Surrogate-model predictions

Fm-3m Co2MnSi(110) on I-4 Zr3Te(100) / ML-estimated r2SCAN+rVV10 / work of separation 3.1 J/m²
hexagonal Tc(10-10)/tetragonal MgAs4(100) / ML-estimated r2SCAN+rVV10 (remark: this method failed a lab check: work of separation) / work of separation 2.3 J/m²
cubic HoTl(111)/monoclinic TaSb2(10-1) / ML-estimated r2SCAN+rVV10 / work of separation 2 J/m²
orthorhombic Ni2Si(001)/trigonal PtSe2(0001) / ML-estimated r2SCAN+rVV10 / work of separation 1.3 J/m²
hexagonal V2AlC(0001)/cubic Na(111) / ML-estimated r2SCAN+rVV10 / work of separation 1.5 J/m²
hexagonal Ru7B3(11-20)/cubic ThNiSn(110) / ML-estimated r2SCAN+rVV10 (remark: this method failed a lab check: work of separation) / work of separation 3.9 J/m²
cubic Al(100)/hexagonal Sc5Si3(10-10) / ML-estimated r2SCAN+rVV10 / work of separation 2.6 J/m²
Pm-3m KMgH3(110) on R3m BaTiO3(11-20) / ML-estimated r2SCAN+rVV10 / work of separation 2.1 J/m²
hexagonal BaAgP(0001)/trigonal TiS2(0001) / ML-estimated r2SCAN+rVV10 / work of separation 0.9 J/m²
P-6m2 WC(11-20) on Pnnm FeAs2(010) / ML-estimated r2SCAN+rVV10 (remark: this method failed a lab check: work of separation) / work of separation 3.7 J/m²
P4/mmm NbIr(101) on R-3c TeO3(0001) / ML-estimated r2SCAN+rVV10 (remark: this method failed a lab check: work of separation) / work of separation 5.2 J/m²
orthorhombic NiSb2(010)/cubic Ir(110) / ML-estimated r2SCAN+rVV10 / work of separation 3.4 J/m²